Q: What does ML-r2SCAN+rVV10 give for the Pnma Ca$_2$Sn (001)/Cc Cu$_2$GeSe$_3$ (010) interface (remark: this method failed a lab check)?
A: The work of separation (WoS) is 1.48 J/m2.

Task: estimate the ML-r2SCAN+rVV10 result for I41/amd Mo2N(100) on Pm-3m KZnF3(110) (remark: this method failed a lab check).
Answer: work of separation (WoS) 1.16 J/m2

Task: estimate the ML-r2SCAN+rVV10 result for the Pbcn W$_2$C (010)/P4$_2$/mnm MgF$_2$ (100) interface (remark: this method failed a lab check).
Answer: work of separation (WoS) 1.09 J/m2

Q: What does ML-r2SCAN+rVV10 give for the Fm$\bar{3}$m AgBr (111)/R$\bar{3}$m Ba$_2$PCl (0001) interface (remark: this method failed a lab check)?
A: The work of separation (WoS) is 0.74 J/m2.

Q: What does ML-r2SCAN+rVV10 give for the Im$\bar{3}$m Li (100)/P6$_3$/mmc Ta$_2$AlC (0001) interface (remark: this method failed a lab check)?
A: The work of separation (WoS) is 2.23 J/m2.

Q: What does ML-r2SCAN+rVV10 give for the P6$_3$/mmc MoS$_2$ (0001)/Pbam Bi$_2$Al$_4$O$_9$ (010) interface (remark: this method failed a lab check)?
A: The work of separation (WoS) is 0.21 J/m2.

Q: What does ML-r2SCAN+rVV10 give for the P6$_3$/mmc V$_2$AlC (0001)/P2$_1$3 CoSi (110) interface (remark: this method failed a lab check)?
A: The work of separation (WoS) is 4.78 J/m2.

Q: What does ML-r2SCAN+rVV10 give for I41/amd Sn(100) on Fm-3m ZrO2(111), fit 3 (remark: this method failed a lab check)?
A: The work of separation (WoS) is 0.45 J/m2.

Task: estimate the ML-r2SCAN+rVV10 result for the I4/mmm Y$_2$BiO$_2$ (103)/Fm$\bar{3}$m Li$_2$O (111) interface (remark: this method failed a lab check).
Answer: work of separation (WoS) 0.65 J/m2

Task: estimate the ML-r2SCAN+rVV10 result for the Fd$\bar{3}$m ZnRh$_2$O$_4$ (100)/C2/m Al$_2$O$_3$ (100) interface (remark: this method failed a lab check).
Answer: work of separation (WoS) 1.29 J/m2

Q: What does ML-r2SCAN+rVV10 give for the I4/mcm W$_5$Si$_3$ (110)/P$\bar{3}$m1 Ba$_3$MgNb$_2$O$_9$ (0001) interface (remark: this method failed a lab check)?
A: The work of separation (WoS) is 1.47 J/m2.

Task: estimate the ML-r2SCAN+rVV10 result for the P6$_3$/mmc Mg (0001)/Pnma SrTa$_2$O$_6$ (100) interface (remark: this method failed a lab check).
Answer: work of separation (WoS) 0.75 J/m2